# Surrogate-model predictions for materials that may not exist (not simulated directly)

Th2CdN(10-10) (space group P63/mmc)
functional: ML-DFT (r2SCAN)
work function: 3.0 eV

interface of HgZnS (Hg fraction 0.625) with InP on ZnSe(001)
functional: ML-HSE06 with spin–orbit coupling
remark: this method failed a lab check
hole barrier from the first layer into the second: -0.5 eV

Sr2CaH2O2 (space group I4/mmm)
functional: ML-hybrid DFT (HSE06)
predicted band gap: 4.5 eV

Ni4RuGa5 (space group P4/mmm)
functional: ML-DFT (r2SCAN)
shear modulus: 65 GPa